Estimates for ideal, clean interfaces

According to ML-estimated r2SCAN+rVV10, cubic Bi₂Ir₂O₇(100) on a tetragonal In(001) substrate has a work of separation of 2.04 J/m².
According to ML-estimated r2SCAN+rVV10, Pm-3m YbHg(111) on Pmmn RuB2(100) has a work of separation of 2.44 J/m².
At the ML-estimated r2SCAN+rVV10 level, cubic HfW₂(111) on a cubic YIr₂(111) substrate shows a work of separation of 6.45 J/m².
At the ML-estimated r2SCAN+rVV10 level, tetragonal Nb₅Si₃(100) on a cubic K₃AuO(100) substrate (remark: this method failed a lab check: work of separation) shows a work of separation of 2.05 J/m².
At the ML-estimated r2SCAN+rVV10 level, cubic NiSi₂(111) on a cubic Cu₂O(111) substrate (remark: this method failed a lab check: work of separation) shows a work of separation of 2.06 J/m².
According to ML-estimated r2SCAN+rVV10, Pm-3m SrZrO3(110) on P63mc CdS(11-20) has a work of separation of 0.69 J/m².
At the ML-estimated r2SCAN+rVV10 level, Pnma ZrPtGe(100) on P4/mmm FePt(001) shows a work of separation of 4.65 J/m².
At the ML-estimated r2SCAN+rVV10 level, I-42d ZnCN2(110) on I41/a CaWO4(101) shows a work of separation of 0.99 J/m².
At the ML-estimated r2SCAN+rVV10 level, cubic Ta(100) on a cubic CoSi₂(111) substrate shows a work of separation of 4.47 J/m².
At the ML-estimated r2SCAN+rVV10 level, cubic Al(111) on a triclinic Ca₂V₂O₇(101) substrate (remark: this method failed a lab check: work of separation) shows a work of separation of 0.64 J/m².
At the ML-estimated r2SCAN+rVV10 level, cubic ErMg(100) on a trigonal Tm₂O₂S(0001) substrate (remark: this method failed a lab check: work of separation) shows a work of separation of 2.39 J/m².
At the ML-estimated r2SCAN+rVV10 level, Fm-3m YB12(111) on P4/mbm Nb3Si2(110) shows a work of separation of 5.1 J/m².
At the ML-estimated r2SCAN+rVV10 level, C2/m Zn2V2O7(110) on Fm-3m LiCl(100) shows a work of separation of 0.3 J/m².
At the ML-estimated r2SCAN+rVV10 level, trigonal MgBr₂(0001) on an orthorhombic SrIn₂O₄(101) substrate shows a work of separation of 0.22 J/m².
At the ML-estimated r2SCAN+rVV10 level, orthorhombic CuSe₂(101) on a cubic NdTe(100) substrate shows a work of separation of 1.53 J/m².
According to ML-estimated r2SCAN+rVV10, orthorhombic PtGe₂(010) on a hexagonal MoN(112̄0) substrate has a work of separation of 2.4 J/m².